Surrogate-model predictions

rhombohedral LaAlO3, Hf on La's site next to P on O's site by ML-estimated HSE06 => binding energy (Fermi level at the conduction band's bottom) 0.59 eV
bixbyite In2O3, Mo on In's site next to Si on In's site by ML-estimated HSE06 => binding energy associated with Mo_In(+2) + Si_In(+1) → Mo_In–Si_In(+3) -0.1 eV
InGaZnO4 (space group P2/m), Zr atom occupying a Zn site beside As substituting for O, an ordered alloy by surrogate HSE06 => Fermi-level-dependent binding energy at the valence band's top -2.45 eV
BN (space group F-43m), first-neighbour pair formed by Be occupying one B site and the As_N substitutional defect by ML-estimated HSE06 => reaction energy gain for As_N(+2) + Be_B(-1) + 2 h⁺ → As_N–Be_B(+3) 2.44 eV